Estimates from a network trained on simulations for possibly hypothetical materials (not first-principles results)

According to ML-r2SCAN+rVV10 with HSE06 band edges, a cubic CdF2 (110)/tetragonal BaTiO3 (100) heterostructure, lattice match 3 has a VBO (CdF2 − BaTiO3) of -2.29 eV. At the ML-r2SCAN+rVV10 with HSE06 band edges level, a tetragonal LiOH (001)/hexagonal BN (0001) heterostructure, lattice match 2 shows a VBO (LiOH − BN) of 0.26 eV. According to ML-r2SCAN+rVV10 with HSE06 band edges, P4/mmm K2PdCl4(100) on P-3m1 Ge2Sb2Te5(0001) has a VBO (K2PdCl4 − Ge2Sb2Te5) of -1.39 eV. At the ML-r2SCAN+rVV10 with HSE06 band edges level, a rhombohedral Sb2Te3 (0001)/tetragonal AgAlSe2 (110) heterostructure shows a VBO (Sb2Te3 − AgAlSe2) of 1.08 eV. At the ML-r2SCAN+rVV10 with HSE06 band edges level, a tetragonal Cu2ZnSiTe4 (103)/cubic NaCl (100) heterostructure shows a VBO (Cu2ZnSiTe4 − NaCl) of 3.47 eV. According to ML-r2SCAN+rVV10 with HSE06 band edges, a tetragonal K2MgH4 (001)/tetragonal WO3 (001) heterostructure has a VBO (K2MgH4 − WO3) of 1.71 eV. According to ML-r2SCAN+rVV10 with HSE06 band edges, P42/mmc PtS(001) on I-4 Cu2ZnSnS4(100) has a VBO (PtS − Cu2ZnSnS4) of 0.19 eV. According to ML-r2SCAN+rVV10 with HSE06 band edges, F-43m BAs(110) on P63mc ZnO(11-20) has a VBO (BAs − ZnO) of 2.32 eV. According to ML-r2SCAN+rVV10 with HSE06 band edges, Ibam Ba2ZnAs2(110) on F-43m Li2AgSb(110) has a VBO (Ba2ZnAs2 − Li2AgSb) of -0.74 eV. According to ML-r2SCAN+rVV10 with HSE06 band edges, a cubic ScF3 (100)/trigonal Sm2O2S (01-11) heterostructure (remark: 4f levels left out) has a VBO (ScF3 − Sm2O2S) of -4.51 eV. At the ML-r2SCAN+rVV10 with HSE06 band edges level, P3121 GaPO4(0001) on C2/c BiVO4(11-1) shows a VBO (GaPO4 − BiVO4) of -1.53 eV. According to ML-r2SCAN+rVV10 with HSE06 band edges, an orthorhombic GeSe (100)/hexagonal MgTe (10-10) heterostructure has a VBO (GeSe − MgTe) of 0.72 eV.